Estimated by a model fitted to DFT

| Formula | Space group | Case | Method | Remark | Result |
|---|---|---|---|---|---|
| monoclinic zirconia | P21/c, No. 14 | vanadium diffusing interstitially, q = +3 | ML-DFT-r2SCAN | - | migration barrier 2.35 eV |
| 2H-AlN | - | nearest-neighbour configuration of a single Y atom replacing Al and Na on the Al sublattice | ML-estimated HSE06 | - | binding energy (positive if they attract) (Na_Al(-1) + Y_Al(0) → Na_Al–Y_Al(-1)) 0.1 eV |
| LaAlO3 | R-3c | interstitial N diffusion, rhombohedral, charge +3 | ML-HSE06 | - | migration barrier 1.09 eV |
| monoclinic HfO2 | - | complex of Li substituting for Hf and a Ni atom at an interstitial site | ML-predicted HSE06 | - | energy gain upon Li_Hf(-1) + Ni_i(+2) → Li_Hf–Ni_i(+1) 2.47 eV |
| β-Ga2O3 | C2/m | Te_O-Zr_Ga complex | ML-HSE06 | - | binding energy associated with Te_O(0) + Zr_Ga(+1) → Te_O–Zr_Ga(+1) -0.23 eV |
| silicon | - | La substituting for Si paired with Zn replacing a Si atom | estimated HSE06 | shallow levels aren't counted | E(0/-1) − E_VBM 0.72 eV |
| θ-Al2O3 | - | Be on Al's site next to Mg on Al's site | ML-predicted HSE06 | shallow levels aren't counted | thermodynamic charge transition level (+1/0) from the valence band 0.33 eV |
| wurtzite ZnO | - | one Hf atom in place of a host Zn atom and the V_O defect side by side | ML-estimated HSE06 | - | binding energy (positive if they attract) (Hf_Zn(+2) + v_O(0) → Hf_Zn–v_O(+2)) -0.36 eV |
| SiC | F-43m | Si-site As with an adjacent Si vacancy in the -2 charge state, 3C | ML-estimated r2SCAN | - | hopping barrier for long-range diffusion 3.3 eV |
| bixbyite In2O3 | Ia-3 | nearest-neighbor pair of Lu in place of one In atom and a Cl atom occupying an O site | ML-predicted HSE06 | - | binding energy with pair and constituents neutral -0.09 eV |
| 3C-GaP | - | nearest-neighbour pair of In occupying one Ga site and N on the P sublattice | ML-predicted HSE06 | - | reaction energy gain for In_Ga(0) + N_P(0) → In_Ga–N_P(0) 0.25 eV |
| La2O3 | P-3m1 | interstitial carbon diffusion, hexagonal, charge 0 | ML-estimated HSE06 | - | migration barrier 1.67 eV |